Estimates from a network trained on simulations for real and hypothetical materials (not first-principles results):

With ML-r2SCAN+rVV10 with HSE06 band edges, we obtain for AlGaAs$_{2}$(001) [zincblende (100)] covered by ScAlN$_{2}$(010) [wurtzite (10-10)] a conduction band lineup (ScAlN$_{2}$ measured from AlGaAs$_{2}$) of 1.02 eV.
With ML-r²SCAN, we obtain for cubic Mn$_{2}$GaAu$_{10}$Cl (space group P-43m) a vibrational free energy at 298 K of -72 meV/atom.
Calculations on trigonal LiCaGdF$_{6}$ (space group P3) with ML-r2SCAN shifted to the HSE06 gap yield a n$_{o}$(589 nm) of 1.49.
With ML-r2SCAN+rVV10, we obtain for rhombohedral RbLaS2(10-14) on tetragonal BaWO4(001) an interface dipole Δ of -0.17 eV.
Calculations on orthorhombic Ca$_{2}$MgTe$_{2}$S (space group Cmc2$_{1}$) (evaluated at temperature T = 300 K) with ML-r2SCAN+rVV10 yield a median speed of heat-carrying phonons of 1.83 km/s.
With ML-r2SCAN+rVV10 with HSE06 band edges, we obtain for a CaAg(001)/Sr$_{2}$ZnN$_{2}$(001) Schottky contact (remark: this method failed a lab check) a Schottky barrier to the valence band of 1.27 eV.
With ML-r²SCAN, we obtain for tetragonal Ti$_{3}$Rh$_{4}$Zn (space group P4/mmm) an interband part of Im ε(ω) at a photon energy of 1.25 eV of 21.4.
With ML-r2SCAN+rVV10, we obtain for RuAl(110) on YB6(111) (calcium hexaboride structure) a metal–substrate distance of 1.67 angstrom.
Calculations on WPd3Ti (space group P21/m) with ML-r²SCAN yield a σ$_{abs}$/V for a small spherical nanoparticle in water at λ = 400–700 nm of 9.8 μm²/μm³.
Calculations on monoclinic SrNaSbS$_{3}$ (space group P2$_{1}$/m) with ML-r²SCAN yield a r2SCAN band gap before spin-orbit correction of 1.38 eV.
Calculations on Rb2V3SbS6 (space group Fmmm) with ML-r2SCAN+rVV10 and PBEsol+U yield an ε$_{ion}$ of 3.53.
With ML-r2SCAN+U, we obtain for monoclinic FeTeO$_{2}$F$_{2}$ (space group C2/c) a valence band DOS mass of 22.9 m_e.